# ML estimates for possibly hypothetical materials

- Ba2Si2SnS4O4 in No. 100: ML-r2SCAN+U and HSE06 static relative permittivity 9.1